# Machine-learning estimates (not first-principles results)

[ML-r²SCAN+rVV10] TlGeI3 [R3m]: modulus of rigidity = 8.2 GPa